Fm-3m Pt(111) on I-42d AgGaS2(110) / ML-r²SCAN+rVV10 (remark: this method failed a lab check) / work of separation: 1.85 J/m²
Os(10-11)/NdGa2(10-11) junction / ML-r²SCAN+rVV10 (remark: this method failed a lab check) / work of separation: 3.80 J/m²
NdMg2(100)/BaMgF4(010) junction / ML-r²SCAN+rVV10 (remark: this method failed a lab check) / work of separation: 0.59 J/m²
monoclinic Al2O3(100)/tetragonal GeO2(101) junction / ML-r²SCAN+rVV10 (remark: this method failed a lab check) / work of separation: 1.62 J/m²
SrMg(100)/Ni3Sn4(100) junction, lattice match 2 / ML-r²SCAN+rVV10 (remark: this method failed a lab check) / work of separation: 2.46 J/m²
SnO(001)/Au(110) junction, lattice match 2 / ML-r²SCAN+rVV10 (remark: this method failed a lab check) / work of separation: 1.31 J/m²
R-3m Bi(0001) on F-43m CdSe(110) / ML-r²SCAN+rVV10 (remark: this method failed a lab check) / work of separation: 0.33 J/m²
AgAlTe2(103)/t-ZrO2(001) junction, lattice match 2 / ML-r²SCAN+rVV10 (remark: this method failed a lab check) / work of separation: 0.65 J/m²
Lu2Sn2O7(110)/AgGaTe2(110) junction / ML-r²SCAN+rVV10 (remark: this method failed a lab check) / work of separation: 0.62 J/m²
TbAs(100)/CaWO4(101) junction, lattice match 3 / ML-r²SCAN+rVV10 (remark: this method failed a lab check) / work of separation: 0.65 J/m²
orthorhombic perovskite BaTiO3(100)/PoO2(111) junction / ML-r²SCAN+rVV10 (remark: this method failed a lab check) / work of separation: 1.29 J/m²
NaErS2(0001)/NiSi(001) junction / ML-r²SCAN+rVV10 (remark: this method failed a lab check) / work of separation: 0.61 J/m²
I41/amd ThSiO4(100) on Pm-3m Ca3BiN(110), fit 2 / ML-r²SCAN+rVV10 (remark: this method failed a lab check) / work of separation: 0.88 J/m²
Ge(100)/body-centered cubic W(100) junction, lattice match 4 / ML-r²SCAN+rVV10 (remark: this method failed a lab check) / work of separation: 4.05 J/m²
BaHfN2(001)/BaMg2Bi2(0001) junction / ML-r²SCAN+rVV10 (remark: this method failed a lab check) / work of separation: 1.05 J/m²
MgAg(100)/ScAl3(100) junction / ML-r²SCAN+rVV10 (remark: this method failed a lab check) / work of separation: 2.19 J/m²